According to ML-r²SCAN, a (011)-oriented Ge2TeSe surface in Pm has an ionization potential (IP) of 4.64 eV.
According to ML-r²SCAN, a (10-10)-oriented CaSr3Ge5O14 surface in P321 has an ionization potential (IP) of 6.42 eV.
According to ML-r²SCAN, a (010)-oriented V3Bi2Ba3O14 surface in P-1 has an ionization potential (IP) of 5.65 eV.
At the ML-r2SCAN+rVV10 level, a (10-11)-oriented Nb3TaK2P2S20 surface in R-3 shows an ionization potential (IP) of 5.20 eV.
According to ML-r²SCAN, a (001)-oriented BiTbSe3 surface in Cmcm (remark: 4f levels left out) has an ionization potential (IP) of 5.55 eV.
At the ML-r²SCAN level, a (11-1)-oriented As2Ge2O7 surface in C2/c shows an ionization potential (IP) of 7.07 eV.
At the ML-r2SCAN+U level, the (100) surface of PrMoO4 in Cmmm (remark: 4f levels left out) shows an ionization potential (IP) of 4.95 eV.
According to ML-r²SCAN, a (101)-oriented CaSr3F8 surface in I4/mmm has an ionization potential (IP) of 7.94 eV.
According to ML-r2SCAN+rVV10, a (011)-oriented Ag2N2O4 surface in Pbam has an ionization potential (IP) of 5.72 eV.
According to ML-r2SCAN+rVV10, the (100) surface of Ag2SnSe3 in P21/c has an ionization potential (IP) of 5.44 eV.
According to ML-r2SCAN+rVV10, a (011)-oriented Cr2SeO2 surface in P2_1/c has an ionization potential (IP) of 5.08 eV.
At the ML-PBEsol level, the (20-1) surface of Al4GeO8 in C2/m shows an ionization potential (IP) of 8.39 eV.
At the ML-r²SCAN level, a (111)-oriented MnZn4Se5 surface in Cm shows an ionization potential (IP) of 5.78 eV.
At the ML-r²SCAN level, the (010) surface of BaGe2O2N2 in Pbcn shows an ionization potential (IP) of 4.50 eV.
At the ML-r2SCAN+rVV10 level, a (101)-oriented Ta2O5 surface in C2/c shows an ionization potential (IP) of 7.62 eV.
According to ML-r²SCAN, a (100)-oriented AlYN2 surface in Pna2_1 has an ionization potential (IP) of 3.35 eV.
At the ML-r²SCAN level, a (0001)-oriented AuFeO3 surface in R-3 shows an ionization potential (IP) of 5.75 eV.
At the ML-r²SCAN level, a (101)-oriented FeScO3 surface in P2_1 shows an ionization potential (IP) of 5.73 eV.
At the ML-r²SCAN level, the (001) surface of NaScNb2O7 in I-4m2 shows an ionization potential (IP) of 5.86 eV.
According to ML-r²SCAN, a (221)-oriented AlZnPS surface in Cc has an ionization potential (IP) of 5.95 eV.
At the ML-r2SCAN+rVV10 level, the (10-1) surface of CsRb2BAs2 in C2/c shows an ionization potential (IP) of 2.79 eV.
According to ML-r²SCAN, the (010) surface of CaLuCrO4 in P21/m has an ionization potential (IP) of 4.04 eV.
According to ML-r²SCAN, a (001)-oriented Au6Mg2BaO11 surface in P222_1 has an ionization potential (IP) of 5.17 eV.
According to ML-r²SCAN, a (011)-oriented C4H6O2N4 surface in Cmcm has an ionization potential (IP) of 6.75 eV.
At the ML-r2SCAN+U+rVV10 level, a (001)-oriented Zn2CuO3 surface in P4/nmm shows an ionization potential (IP) of 5.34 eV.
At the ML-r²SCAN level, a (10-10)-oriented BaKP surface in P-62m shows an ionization potential (IP) of 1.97 eV.
At the ML-r2SCAN+rVV10 level, the (010) surface of MgAl2Se4 in Cmmm shows an ionization potential (IP) of 5.92 eV.
According to ML-r²SCAN, a (100)-oriented ZnMg3Te4 surface in P-43m has an ionization potential (IP) of 5.97 eV.
According to ML-r2SCAN+rVV10, a (10-10)-oriented InYSe2 surface in P6_3/mmc has an ionization potential (IP) of 4.54 eV.
At the ML-r2SCAN+U+rVV10 level, a (0001)-oriented Mg4CdO6H2 surface in P-3 shows an ionization potential (IP) of 4.10 eV.
According to ML-r2SCAN+rVV10, the (021) surface of NiMg2V2O8 in P21/c has an ionization potential (IP) of 7.31 eV.
At the ML-optB86b-vdW level, a (20-1)-oriented SGe2N3 surface in C2/m shows an ionization potential (IP) of 5.88 eV.